Rough figures, taken from calculations and perturbed at random.

If you need the barrier height for electrons going from PdSe<sub>2</sub> to GaSe for GaSe on PdSe2, approximate r2SCAN+rVV10 with HSE06 band edges gives 0.22 eV.
At the approximate DFT-HSE06 level, the (0/-) acceptor level below the conduction band for a chlorine–titanium defect pair (Cl<sub>C</sub>–Ti<sub>Si</sub>) in 4H-SiC is about -0.20 eV.
For Nb on Hf's site next to Sr on Hf's site in monoclinic HfO2 (P21/c) (remark: the host may rearrange around Nb_Hf–Sr_Hf(+1)), we find the approximate DFT-HSE06 metastable donor ionization energy (+/0) to be about 4.4 eV.
This section concerns TiZn2 on ZnO(0001) (remark: this method failed its lab check), whose Schottky barrier height for electrons in approximate r2SCAN with HSE06 band edges is -1.13 eV.
For Hf on Zr's site next to a vacancy of Zr in monoclinic ZrO2 (P21/c) (remark: the host may rearrange around Hf_Zr–v_Zr(0); Hf_Zr–v_Zr can rearrange into a lower defect; the host may rearrange around v_Zr(0); v_Zr can rearrange into a lower defect), the approximate DFT-HSE06 binding energy of the complex (neutral pair from neutral constituents, positive = bound) is about 0.23 eV.
With the approximate PBE0 functional, the (+/0) donor level above the valence band for La on Ca's site next to interstitial F in CaF2 (Fm-3m) works out to 1.53 eV.
The short answer is that the approximate DFT-HSE06 binding energy of the complex (neutral pair from neutral constituents, positive = bound) for P on Si's site next to a vacancy of N in β-Si3N4 (P63/m) (remark: P_Si–v_N can rearrange into a lower defect) is 4.38 eV.
We consider a carbon–magnesium defect pair (C<sub>O</sub>–Mg<sub>Al</sub>) in alpha-Al<sub>2</sub>O<sub>3</sub> (R-3c) (remark: the host may rearrange around C_O–Mg_Al(+3)), for which the approximate DFT-HSE06 (3+/2+) triple donor level above the valence band is about 1.8 eV.
The short answer is that the approximate DFT-r2SCAN binding energy of the complex (Al<sub>Zr</sub><sup>-</sup> + Mg<sub>Zr</sub><sup>0</sup> → (Al<sub>Zr</sub>–Mg<sub>Zr</sub>)<sup>-</sup>, positive = bound) for an aluminum–magnesium defect pair (Al<sub>Zr</sub>–Mg<sub>Zr</sub>) in monoclinic ZrO<sub>2</sub> (remark: the host may rearrange around Al_Zr–Mg_Zr(-1)) is 1.35 eV.
Within the approximate r2SCAN+rVV10 with HSE06 band edges approximation, the barrier height for holes going from PdS<sub>2</sub> to Ca<sub>3</sub>WO<sub>6</sub> for the orthorhombic PdS<sub>2</sub>(001)/double perovskite Ca<sub>3</sub>WO<sub>6</sub>(001) interface takes the value about 1.50 eV.
The approximate DFT-HSE06 functional places the site energy inside GaAs with respect to that inside Ge for F_i at the GaAs/Ge(110) heterointerface (1.46×10¹⁴ per cm²) at about -0.05 eV.
The table lists the approximate DFT-HSE06 (+/0) donor level above the valence band for N on O's site next to a vacancy of Al in theta-Al2O3 (C2/m) (remark: N_O–v_Al can rearrange into a lower defect) as about 2.10 eV.
Based on approximate DFT-r2SCAN, the migration barrier in the (0 0 1) plane for vacancy-assisted diffusion of substitutional sulfur on nitrogen sites in AlN (2+ charge state) (remark: The guest and the vacancy have formal charges of one sign, so they may repel, and be kept together only by the definition) is estimated at about 4.6 eV.
The approximate DFT-HSE06 result for the (+/-) transition level above the valence band of a barium–niobium defect pair (Ba<sub>Hf</sub>–Nb<sub>Hf</sub>) in monoclinic HfO<sub>2</sub> (P2<sub>1</sub>/c) (remark: the host may rearrange around Ba_Hf–Nb_Hf(+1)) is about 1.58 eV.
